Values estimated by a neural network for known or invented materials (not calculations)

## gadolinium aluminate (space group No. 167), temperature: 300
ML-r2SCAN results
directionally averaged lattice thermal conductivity κl at 300 K for a monoisotopic composition (Peierls–Boltzmann equation, r2SCAN): 5.8 W m-1 K-1

## H in Ag at 500 K
ML-r2SCAN results
free energy of grain boundary segregation: 0.00 eV

## MnTi3O8 (space group No. 166)
ML-r²SCAN+rVV10 results
mh*: 2.73 m_e

## GaP0.625Sb0.375/In0.0625Al0.9375P0.625Sb0.375 on GaAs(001)
ML-HSE06 + SOC results
remark: this method failed a lab check
ΔEv (GaP0.625Sb0.375 relative to In0.0625Al0.9375P0.625Sb0.375): 0.29 eV

## non-crystalline Sr0.57La0.33Si0.1O1.154N0.074
ML-r2SCAN results
remark: a learned potential made the glass
static dielectric constant: 17.7

## RbLi2As (space group Pmmn)
ML-r2SCAN results
εs: 10.2

## non-crystalline Hf79H15Zr6 (ρ = 2.886 g/cm³)
ML-r²SCAN+rVV10 results
remark: a learned potential made the glass
E-modulus: 132 GPa

## Cmc21 Cs2S3(010) on Ibam SiSe2(010)
ML-r²SCAN+rVV10 with HSE06 band edges results
ΔEv (Cs2S3 relative to SiSe2): 1.84 eV

## Ti5Ca2C3 (space group No. 166), V_Ti migration, path: the easiest
ML-r²SCAN on a learned potential's paths results
migration barrier: 2.33 eV

## SrZrO3/KTaO3, (001) orientation, at the in-plane lattice constant of YLuO3
an ML model of a dielectric-dependent hybrid + SOC results
remark: this method failed a lab check
ΔEv (SrZrO3 relative to KTaO3): -0.41 eV

## Ag2CuS2 (space group No. 71)
ML-r2SCAN results
predicted bandgap: 0.00 eV

## monolayer PdSe2/Ti2CCl2
ML-r²SCAN+rVV10 results
energy per unit area to separate the interface into unrelaxed slabs: 0.22 J/m²

## orthorhombic SrGd2O4(100) on tetragonal FeGa3(001)
ML-r²SCAN+rVV10 with HSE06 band edges results
remark: 4f levels left out
ΔEv (SrGd2O4 relative to FeGa3): -2.65 eV

## Ga3Ni/a-ZrO2 interface
ML-r2SCAN results
remark: a learned potential made the glass
work per unit area to separate the interface without relaxation: 0.73 J/m²

## PrMgPt (space group No. 189)
ML-r2SCAN results
plasma frequency: 3.33 eV

## non-crystalline 63.9HfO2–28.6Al2O3–7.5La2O3 (mol%)
ML-r²SCAN+rVV10 results
remark: a learned potential made the glass
mass density: 6.88 g/cc

## CaGdCuSeS2 (space group No. 63)
ML-r²SCAN+rVV10 results
predicted bandgap: 1.44 eV

## Ba2ScNbO6 (space group No. 225)
ML-r2SCAN results
r2SCAN electronic dielectric constant: 4.76

## Ga3Ir on amorphous Al2O3
ML-r2SCAN results
remark: a learned potential made the glass
work per unit area to separate the interface without relaxation: 0.82 J/m²

## rubidium magnesium fluoride (space group No. 194), substitutional barium impurity at the rubidium site, under the most favorable growth conditions for the defect
ML-r²SCAN with HSE06 band edges results
remark: further charges may be stable
formation energy ΔEf with the Fermi level at the center of the bandgap: -1.94 eV

## Th3Co10Ge8 (space group No. 1)
ML-PBEsol results
shear modulus of elasticity: 72 GPa

## Rb2Se3(111) surface (space group No. 36), from the bulk band edges
ML-HSE06 results
valence band maximum below the vacuum level: 4.30 eV

## LiLa2YTe6 (space group No. 14)
ML-r2SCAN results
electron effective mass m*: 0.63 m_e

## cubic Si(111) covered by delafossite PtCoO2(01-12)
ML-r²SCAN+rVV10 with HSE06 band edges results
remark: this method failed a lab check
φBn: 0.57 eV

## HfIrGe (space group Pnma), (001) surface
ML-r²SCAN+rVV10 results
γ_surf: 2.41 J/m²

## TaZn2Ir (space group No. 123)
ML-r2SCAN results
K0: 198 GPa

## ScPtNbO6(310) surface (space group No. 33)
ML-RPBE results
RPBE-calculated chlorine adsorption energy ΔE_Cl*: -0.67 eV

## Na3PdO3 (space group No. 136), 300 K
ML-r2SCAN results
isotopically pure lattice thermal conductivity: 3.8 W m-1 K-1

## Ba2Al2Se5 (space group Pbca), (210) surface
ML-r2SCAN results
γ_surf: 0.41 J/m²

## AgCu2AlS4 (space group No. 121), V_Ag migration, ion charge: 1, path: the easiest
ML-r²SCAN on a learned potential's paths results
migration barrier: 0.74 eV

## cubic LaAlO3(110) covered by trigonal NiTe2(0001)
ML-r²SCAN+rVV10 with HSE06 band edges results
remark: this method failed a lab check
φBn: 2.03 eV

## non-crystalline Ga44Ge22S27Se7
an ML model of a learned potential results
mass density: 4.23 g/cc